{"compound": "NbFeBe", "space_group": "Cmce, no. 64", "method": "ML-DFT (r2SCAN)", "unscreened plasma frequency [eV]": 2.5}
{"compound": "SrGa4Sn2", "space_group": "C2/c", "method": "ML-DFT (r2SCAN)", "unscreened plasma frequency [eV]": 3.8}
{"compound": "Ca3Ag3GeC7", "space_group": "Fmmm", "method": "ML-PBEsol, from the Fermi surface", "average Drude plasma frequency [eV]": 3.4}
{"compound": "ScCo3Ge2", "space_group": "P6/mmm, no. 191", "method": "ML-DFT (r2SCAN)", "unscreened plasma frequency [eV]": 3.6}
{"compound": "CaYPd4In2", "space_group": "P-6m2, no. 187", "method": "ML-DFT (r2SCAN)", "unscreened plasma frequency [eV]": 5.3}
{"compound": "Mg2HfFe9", "space_group": "R-3m, no. 166", "method": "ML-DFT (r2SCAN)", "unscreened plasma frequency [eV]": 3.6}
{"compound": "SiPdCu2", "space_group": "Cmcm, no. 63", "method": "ML-DFT (r2SCAN)", "unscreened plasma frequency [eV]": 5.5}
{"compound": "LaRh4Ge12", "space_group": "Im-3, no. 204", "method": "ML-DFT (r2SCAN)", "unscreened plasma frequency [eV]": 3.0}